Crystal & Space group & Functional & Interband imaginary permittivity ε″ at 0.75 eV \\
\hline
Y$_{4}$Au$_{9}$Al$_{13}$ & #187 & ML-r2SCAN & 56 \\
Te6FeAs2 & P-62m & ML-r2SCAN & 52 \\
CaNi$_{2}$Rh$_{2}$ & #148 & ML-r2SCAN & 66 \\
SrCaPd$_{2}$Zn$_{2}$ & #164 & ML-r2SCAN & 24.0 \\
ZnS$_{3}$Ni$_{4}$ & #139 & ML-r2SCAN & 35.4 \\
Y$_{2}$PdMn$_{3}$Si$_{4}$ & #115 & ML-r2SCAN & 34.2 \\
Sc$_{8}$Al & #63 & ML-r2SCAN & 45.7 \\
SrRu$_{2}$Ga$_{3}$ & #63 & ML-r2SCAN & 50.7 \\